Rough figures, taken from calculations and perturbed at random.

If approximate r²SCAN (Ansatz, on a learned potential's structure, grain ang: 18, mesh ang: 48) is used for a Σ3(112) grain boundary in W with Si for its roomy atom, the resulting E_seg per defect is about 0.0 eV.
In this work, the E_seg per defect for the Ru (10-11) GB with interstitial C (site 1, 2× supercell) at the approximate r²SCAN (VASP, on a learned potential's structure, coarse mesh) level is -0.96 eV.
In approximate r²SCAN, the highest solute-jump saddle-point energy E_sp associated with vacancy-mediated B diffusion on the Si sublattice in cubic CoSi2 (cobalt disilicide) (Fm-3m, No. 225, fluorite-type) is about 1.90 eV.
As for the Bi_{Ge}-As_{Ge} complex in diamond-cubic germanium, the binding energy (energy cost of separating the pair) for Fermi energy at the conduction band edge with approximate HSE comes out at 0.43 eV.
The approximate HSE prediction for the highest solute-jump saddle-point energy E_sp of F migration by the vacancy mechanism in LaAlO3 (R-3c, rhombohedral, on O's site, paired with a vacancy of O, charge +3) (remark: The guest and the vacancy have formal charges of one sign, so they may repel, and be kept together only by the definition) is 0.70 eV.
For a vertical ZrNCl/SbI3 heterostructure of monolayers, approximate r²SCAN+rVV10 with HSE06 band edges gives the CBO (ZrNCl relative to SbI3) as about -0.6 eV.
The approximate r²SCAN value of the minimum segregation energy for the Ru host with Hf solute at T = 550 K is about -0.77 eV.
The approximate r²SCAN result for the activation energy of diffusion of Cu migration by the vacancy mechanism in Ag (Fm-3m, fcc, on Ag's site, paired with a vacancy of Ag) is 1.69 eV.
The short answer is that the approximate r²SCAN+rVV10 with HSE06 band edges VBO (MgS relative to Ba2NF) for rhombohedral Ba2NF(10-14) covered by cubic MgS(100) is about -1.7 eV.
Modelling trigonal La2O3(0001) covered by rhombohedral Bi2Te3(0001) with approximate r²SCAN+rVV10 with HSE06 band edges, one finds that the VBO (Bi2Te3 relative to La2O3) is 0.87 eV.
If approximate r²SCAN is used for Ge in place of Ga or In at the interface of In0.5Ga0.5P on GaAs(001) (0.78×10¹⁴ per cm²), the resulting dopant energy at the interface relative to that in bulk In0.5Ga0.5P is -0.15 eV.
When the Ge_{Ga}-C_{O} complex in monoclinic gallium sesquioxide is treated with approximate HSE, the metastable E_c − ε(+2/+1) is 2.6 eV.
The electron injection barrier shift obtained with approximate r²SCAN (VASP, relaxed, spin orbit: False) for In substituting for Ge in plane 4 (site 5, 3 Ge and 1 Si neighbors) at the a-Ti0.50(Si,Ge)0.50/Si0.5Ge0.5 interface, wide sample 6 is 0.3 eV.
